# ML estimates for possibly hypothetical materials (not simulated directly)

ML-r2SCAN+rVV10 run on Sr2ZnInS (strontium zinc indium sulfide) (P21/m, #11) finished: elastic constant C13 = 25 GPa
ML-r2SCAN meta-GGA run on Y3Mg2Ir2PtAg (Amm2) finished: longitudinal elastic wave velocity (v_l) = 4.11 km/s
ML-r2SCAN meta-GGA run on Ca2La2Si6Pt9 (R-3m, #166) finished: first (lowest) plasmon energy = 15.6 eV
ML-r2SCAN+rVV10 run on YAlO3(110) covered by In2Se3(10-10) finished: potential step due to the interface dipole = 0.99 eV